Estimated by a model fitted to DFT

Fm-3m Rh(110) on Fd-3m C(111) was studied in ML-r²SCAN+rVV10 (remark: this method failed a lab check: work of separation), where its W_sep equals 4.69 J/m².

Within ML-r²SCAN+rVV10, P63/mmc NbSe2(0001) on C2/m NiPS3(001) (remark: this method failed a lab check: work of separation) is found to have a W_sep of 0.35 J/m².

P63/mmc K3P(10-10)/P42/mnm MnF2(100) was studied in ML-r²SCAN+rVV10, where its W_sep equals 0.85 J/m².

Pnma Cr3C2(001)/C2/m Sc2Si2O7(110) was studied in ML-r²SCAN+rVV10 (remark: this method failed a lab check: work of separation), where its W_sep equals 1.57 J/m².

Im-3m Nb(100)/P-3m1 ZrSe2(0001) was studied in ML-r²SCAN+rVV10 (remark: this method failed a lab check: work of separation), where its W_sep equals 2.21 J/m².

the rutile-type GeO2(101)/TiAl(101) interface was studied in ML-r²SCAN+rVV10 (remark: this method failed a lab check: a work of adhesion's change between two substrates), where its W_sep equals 5.02 J/m².

P-3m1 HfS2(0001)/P4/nmm LaOF(101) was studied in ML-r²SCAN+rVV10, where its W_sep equals 0.35 J/m².

Within ML-r²SCAN+rVV10, P63/mmc Ru(0001) on Fd-3m YNi2(111) is found to have a W_sep of 3.82 J/m².